{"formula": "TiC(100) on HfS3(001)", "xc": "ML-r2SCAN+rVV10", "remark": "this method failed a lab check", "separation work [J m⁻²]": 0.43}
{"formula": "Pm-3m LaZn(100) on I41/a CaWO4(001), fit 2", "xc": "ML-r2SCAN+rVV10", "remark": "this method failed a lab check", "separation work [J m⁻²]": 1.46}
{"formula": "P-31c Ti3O(0001) on P4/mmm ThPtN2(001) [rock salt (100)]", "xc": "ML-r2SCAN+rVV10", "remark": "this method failed a lab check", "separation work [J m⁻²]": 4.56}
{"formula": "F-43m AlSb(111)B on I4/mcm BaTe2(112)", "xc": "ML-r2SCAN+rVV10", "remark": "this method failed a lab check", "separation work [J m⁻²]": 0.91}
{"formula": "AuBr(001) on Al4C3(0001), lattice match 2", "xc": "ML-r2SCAN+rVV10", "remark": "this method failed a lab check", "separation work [J m⁻²]": 0.25}
{"formula": "IrO2(100) on Mn2Au(103)", "xc": "ML-r2SCAN+rVV10", "remark": "this method failed a lab check", "separation work [J m⁻²]": 3.53}
{"formula": "Sr2Sn(100) on AlGaAs2(112) [zincblende (110)]", "xc": "ML-r2SCAN+rVV10", "remark": "this method failed a lab check", "separation work [J m⁻²]": 0.99}
{"formula": "ScAlO3(001) on cubic ZnS(100)", "xc": "ML-r2SCAN+rVV10", "remark": "this method failed a lab check", "separation work [J m⁻²]": 0.99}
{"formula": "P-3m1 MgI2(0001) on P42/mnm MgF2(100)", "xc": "ML-r2SCAN+rVV10", "remark": "this method failed a lab check", "separation work [J m⁻²]": 0.14}
{"formula": "Nb3Sn(110) on BaAl2O4(0001)", "xc": "ML-r2SCAN+rVV10", "remark": "this method failed a lab check", "separation work [J m⁻²]": 2.50}
{"formula": "F-43m GaSb(111)B on R-3m NaYS2(10-14)", "xc": "ML-r2SCAN+rVV10", "remark": "this method failed a lab check", "separation work [J m⁻²]": 0.61}
{"formula": "Pd4S(100) on FeAs2(101)", "xc": "ML-r2SCAN+rVV10", "remark": "this method failed a lab check", "separation work [J m⁻²]": 3.19}
{"formula": "RbLaO2(10-14) on CdP2(100)", "xc": "ML-r2SCAN+rVV10", "remark": "this method failed a lab check", "separation work [J m⁻²]": 0.65}
{"formula": "SrZn2P2(10-11) on Ca3Zr2O7(100) [Cmc2_1], lattice match 2", "xc": "ML-r2SCAN+rVV10", "remark": "this method failed a lab check", "separation work [J m⁻²]": 0.97}
{"formula": "Y3Al5O12(110) on Mg2Ge(110)", "xc": "ML-r2SCAN+rVV10", "remark": "this method failed a lab check", "separation work [J m⁻²]": 1.70}
{"formula": "LaTe(100) on trigonal SiO2(01-11), lattice match 3", "xc": "ML-r2SCAN+rVV10", "remark": "this method failed a lab check", "separation work [J m⁻²]": 1.43}